Neural-network predictions (not simulated directly).

Within ML-r2SCAN+rVV10 with HSE06 band edges, In on Cd's site in CdTe [P6422] (in the growth that favours it most) (remark: further charges may be stable) is found to have a charge-state 0 formation energy (EF at the VB maximum) of 0.52 eV.
Within ML-r2SCAN with HSE06 band edges, Bi on W's site in Cs5BiW4O16 [C2/c] (in the growth that favours it most) (remark: further charges may be stable) is found to have a charge-state 0 formation energy (EF at the VB maximum) of 3.38 eV.
The F_Te defect in Rb2Te3 [Pnma] (in the growth environment that most promotes this defect) was studied in ML-r2SCAN+rVV10 with HSE06 band edges (remark: further charges may be stable), where its charge-state 0 formation energy (EF at the VB maximum) equals 1.35 eV.
Within ML-r2SCAN with HSE06 band edges, the O_N defect in ScGa3N4 [Cm] (in the growth environment that most promotes this defect) (remark: further charges may be stable) is found to have a charge-state 0 formation energy (EF at the VB maximum) of 1.39 eV.
Tb on Fr's site in Fr2NpCl3F3 [C2/m] (in the growth that favours it most) was studied in ML-r2SCAN with HSE06 band edges (remark: further charges may be stable), where its charge-state 0 formation energy (EF at the VB maximum) equals 2.88 eV.
Within ML-r2SCAN with HSE06 band edges, a Ge dopant on a Gd site in CaGd₂HfO₆ [R3̄] (Δμ at the growth limit of lowest defect ΔH_f) (remark: further charges may be stable) is found to have a charge-state 0 formation energy (EF at the VB maximum) of 2.53 eV.
Within ML-r2SCAN with HSE06 band edges, the Ge_i defect in copper germanium selenide (Cu2GeSe3) [Cmc21] (in the growth environment that most promotes this defect) (remark: further charges may be stable) is found to have a charge-state 0 formation energy (EF at the VB maximum) of 2.40 eV.
Within ML-r2SCAN with HSE06 band edges, Mg on U's site in NaBaUN3 [C2/c] (in the growth that favours it most) (remark: further charges may be stable) is found to have a charge-state 0 formation energy (EF at the VB maximum) of 3.90 eV.
Within ML-r2SCAN with HSE06 band edges, interstitial O in CsYMo2O8 [P-3m1] (in the growth that favours it most) (remark: further charges may be stable) is found to have a charge-state 0 formation energy (EF at the VB maximum) of 2.24 eV.
Within ML-r2SCAN+rVV10 with HSE06 band edges, the Sb_S defect in BiPSe3S [P-1] (in the growth environment that most promotes this defect) (remark: further charges may be stable) is found to have a charge-state 0 formation energy (EF at the VB maximum) of 1.27 eV.
Within ML-r2SCAN+rVV10 with HSE06 band edges, Fe on Zn's site in Zn3TeSe2 [Cc] (in the growth that favours it most) (remark: further charges may be stable) is found to have a charge-state 0 formation energy (EF at the VB maximum) of 0.39 eV.
Within ML-r2SCAN with HSE06 band edges, Y vacancy in Ba2Y2BrClO4 [I-4] (in the growth that favours it most) (remark: further charges may be stable) is found to have a charge-state 0 formation energy (EF at the VB maximum) of 4.76 eV.
Mg on Ga's site in Ga2AsP [C2/m] (in the growth that favours it most) was studied in ML-r2SCAN+rVV10 with HSE06 band edges (remark: further charges may be stable), where its charge-state 0 formation energy (EF at the VB maximum) equals 1.23 eV.
Within ML-r2SCAN+rVV10 with HSE06 band edges, the N_O defect in Ba3Sb2O [Pbam] (in the growth environment that most promotes this defect) (remark: further charges may be stable) is found to have a charge-state 0 formation energy (EF at the VB maximum) of 2.41 eV.
The V_Li defect in Li4BaP2 [R-3m] (in the growth environment that most promotes this defect) was studied in ML-r2SCAN with HSE06 band edges (remark: further charges may be stable), where its charge-state 0 formation energy (EF at the VB maximum) equals 1.35 eV.
Sb on Cs's site in Cs3NdSb2O6 [P-3m1] (in the growth that favours it most) was studied in ML-r2SCAN with HSE06 band edges (remark: further charges may be stable), where its charge-state 0 formation energy (EF at the VB maximum) equals 2.08 eV.
Within ML-r2SCAN+rVV10 with HSE06 band edges, the C_P defect in germanium diphosphide (GeP2) [Pbam] (in the growth environment that most promotes this defect) (remark: further charges may be stable) is found to have a charge-state 0 formation energy (EF at the VB maximum) of 2.47 eV.
N on S's site in BiInS3 [Pnma] (in the growth that favours it most) was studied in ML-r2SCAN+rVV10 with HSE06 band edges (remark: further charges may be stable), where its charge-state 0 formation energy (EF at the VB maximum) equals 3.12 eV.
Within ML-r2SCAN with HSE06 band edges, the Al_Mg defect in MgZn7O8 [Cm] (in the growth environment that most promotes this defect) (remark: further charges may be stable) is found to have a charge-state 0 formation energy (EF at the VB maximum) of 0.24 eV.
Within ML-r2SCAN with HSE06 band edges, the O_i defect in tetragonal spinel MgTi2O4 (in the growth environment that most promotes this defect) (remark: further charges may be stable) is found to have a charge-state 0 formation energy (EF at the VB maximum) of 2.25 eV.
F on S's site in Bi2S3 [C2/m] (in the growth that favours it most) was studied in ML-r2SCAN+rVV10 with HSE06 band edges (remark: further charges may be stable), where its charge-state 0 formation energy (EF at the VB maximum) equals 0.64 eV.
Within ML-r2SCAN+rVV10 with HSE06 band edges, the V_Y defect in YSc2Ag3Se6 [C2/m] (in the growth environment that most promotes this defect) (remark: further charges may be stable) is found to have a charge-state 0 formation energy (EF at the VB maximum) of 2.06 eV.
The As_i defect in chalcopyrite magnesium germanium diarsenide (in the growth environment that most promotes this defect) was studied in ML-r2SCAN with HSE06 band edges (remark: further charges may be stable), where its charge-state 0 formation energy (EF at the VB maximum) equals 2.53 eV.
As on N's site in BN [P63mc] (in the growth that favours it most) was studied in ML-r2SCAN with HSE06 band edges (remark: further charges may be stable), where its charge-state 0 formation energy (EF at the VB maximum) equals 6.07 eV.